# Output of a DFT surrogate for possibly hypothetical materials

We ran ML-r2SCAN meta-GGA on TiRh$_{5}$P in No. 123 and found that its plasma frequency is 4.84 eV.
We ran ML-r2SCAN meta-GGA on Nd$_{11}$Ni$_{4}$In$_{9}$ in No. 65 and found that its plasma frequency is 2.37 eV.